Estimates for ideal, clean interfaces

ML-estimated r²SCAN+rVV10 gives I4/m Nb₄N₅(100) on Cmcm ScGe(111) a work of separation of 1.94 J/m².
ML-estimated r²SCAN+rVV10 predicts that Pm-3m TiIr3(110) on I4/mcm Fe2B(211) has a work of separation of 4.76 J/m².
ML-estimated r²SCAN+rVV10 gives P63/mmc Nd(0001) on F-43m AlP(111)A (remark: this method failed a lab check: work of separation) a work of separation of 2.38 J/m².
ML-estimated r²SCAN+rVV10 predicts that I41/a BaMoO4(001) on Cmcm KCuO2(010) has a work of separation of 0.2 J/m².